# Neural-network predictions

We ran ML-DFT-r2SCAN on the (102) surface of zinc beryllium selenide ZnBeSe$_2$ (Pmc2$_1$, no. 26) and found that its surface energy per unit area is 0.4 J/m².
When Ho$_4$RaSi$_5$O$_{17}$ (P2$_1$/m, no. 11) is calculated with ML-DFT-r2SCAN, the electron band mass is 0.5 m0.
When Ni6SiAu2 (I4mm) is calculated with ML-DFT-r2SCAN, the predicted energy gap is 0.0 eV.
We ran ML-DFT-r2SCAN on intermetallic ScTi$_2$Sn$_2$ (I4/mmm, no. 139) and found that its compression modulus is 89 GPa.
When intermetallic CoPt$_{12}$Cu$_3$ (P4/mmm, no. 123) is calculated with ML-DFT-r2SCAN, the predicted energy gap is 0.0 eV.
We ran ML-r2SCAN with HSE06 band edges on substitutional Mg on the Sn site in Sn$_3$CdGeTe$_3$Se$_2$ (P3m1, no. 156) (growth conditions giving the lowest defect formation energy) (remark: further charges may be stable) and found that its defect formation energy at mid-gap is 0.3 eV.
We ran ML-r2SCAN+U on the (10-17) surface of radium molybdenum oxide Ra$_3$Mo$_2$O$_9$ (R-3m, no. 166) (from the bulk band edges) and found that its ionization potential is 6.0 eV.
We ran ML-DFT-r2SCAN on La7GaB2PtRh21 (Cmmm) and found that its predicted energy gap is 0.0 eV.
We ran ML-DFT-PBEsol on the (101) surface of Ge4Ir4O5 (P-1) and found that its vacuum work function is 5.0 eV.
We ran ML-r2SCAN+rVV10 on the barium calcium gold antimonide BaCaAuSb (F-43m, no. 216) and found that its electron band mass is 0.19 m0.
We ran an ML model of a dielectric-dependent hybrid + SOC on the β-AlGaO$_3$/β-Ga$_{1.25}$Al$_{0.75}$O$_3$ heterojunction on β-In$_{0.25}$Ga$_{1.75}$O$_3$(010) (remark: this method failed a lab check) and found that its valence-band edge of β-AlGaO$_3$ above that of β-Al$_{0.75}$Ga$_{1.25}$O$_3$ is 0.0 eV.
When the lutetium gallium oxide Lu$_4$Ga$_2$O$_9$ (P2$_1$/c, no. 14) is calculated with ML-G0W0 with spin-orbit coupling, the predicted energy gap is 5.7 eV.
We ran ML-r2SCAN+rVV10 on the gadolinium scandate (110)/boron phosphide (110) interface (remark: this method failed a lab check) and found that its W$_{sep}$ is 1.9 J/m².
When the platinum (110)/YNiSb (110) interface is calculated with ML-r2SCAN+rVV10 (remark: this method failed a lab check), the W$_{sep}$ is 3.9 J/m².
When SrZnOSe (Cmc21) is calculated with ML-DFT-r2SCAN, the effective mass of holes is 0.9 m0.
We ran ML-DFT-r2SCAN on ZnCdSi$_2$As$_4$ (I-4, no. 82) and found that its static relative permittivity is 13.
When the neodymium gadolinium bromide NdGdBr$_3$ (C2/m, no. 12) is calculated with ML-r2SCAN+rVV10, the lattice contribution to the thermal conductivity at 300 K (directional average, single isotope per element, r2SCAN + BTE) is 2.4 W m⁻¹ K⁻¹.
When a (0 1 0) slab of Ba3GaCoSb6Ir8 (Pmmm, #47) is calculated with ML-DFT-r2SCAN, the vacuum work function is 3.0 eV.
We ran ML-DFT-r2SCAN on intermetallic TaW$_4$Mo$_3$ (Pmmm, no. 47) and found that its formation energy per atom is 0.0 eV atom⁻¹.
When the yttrium iron tin carbide Y$_2$Fe$_2$Sn$_2$C (C2/m, no. 12) is calculated with ML-DFT-r2SCAN, the rigidity modulus is 44 GPa.
We ran ML-DFT-r2SCAN on Sr$_6$SbPt$_2$Au (R3, no. 146) and found that its ħω_p is 1.5 eV.
We ran ML-DFT-r2SCAN on amorphous Ga65S21Se14 (remark: a learned potential made the glass) and found that its static dielectric constant ε$_0$ is 17.
We ran ML-r2SCAN+rVV10 with HSE06 band edges on Pnma PdSi(101) on Pm-3m PbTiO3(100) (remark: this method failed a lab check) and found that its electron Schottky barrier is 0.4 eV.
When R-3m Bi2Te3(0001) on Pmc21 AlInN2(010) [wurtzite (10-10)] is calculated with ML-r2SCAN+rVV10 (remark: this method failed a lab check), the W$_{sep}$ is 0.6 J/m².
We ran an ML model of a dielectric-dependent hybrid + SOC on the β-Al$_{1.25}$In$_{0.25}$Ga$_{0.5}$O$_3$/β-Al$_{0.75}$In$_{0.5}$Ga$_{0.75}$O$_3$ heterojunction on β-Ga$_2$O$_3$(001) (remark: this method failed a lab check) and found that its valence-band edge of β-Al$_{1.25}$In$_{0.25}$Ga$_{0.5}$O$_3$ above that of β-Al$_{0.75}$In$_{0.5}$Ga$_{0.75}$O$_3$ is -0.3 eV.
We ran ML-HSE06 + SOC on Cd0.1875Mg0.8125S/In0.6875Ga0.3125P on GaAs(001) (remark: this method failed a lab check) and found that its valence-band edge of Cd$_{0.1875}$Mg$_{0.8125}$S above that of In$_{0.6875}$Ga$_{0.3125}$P is -1.8 eV.
When Cs$_2$SiSe$_3$ (C2/m, no. 12) is calculated with an ML model of an optimally tuned hybrid with spin-orbit coupling, the predicted energy gap is 4.4 eV.
We ran ML-r2SCAN+rVV10 on Ge$_3$OS$_3$ (P2$_1$/m, no. 11) and found that its rigidity modulus is 20 GPa.
When intermetallic Pt$_2$In (C2/m, no. 12) is calculated with ML-DFT-r2SCAN, the formation energy per atom is -0.4 eV atom⁻¹.
We ran ML-r2SCAN+rVV10 on titanium(II) selenide (I4/mcm, no. 140) and found that its compression modulus is 96 GPa.
When the lanthanum iridium oxide La$_2$IrO$_6$ (P2$_1$/c, no. 14) is calculated with ML-DFT-r2SCAN, the electron band mass is 3 m0.
When Ca2Sb2P4PdRu3 (P-62m) is calculated with ML-DFT (LDA), the compression modulus is 142 GPa.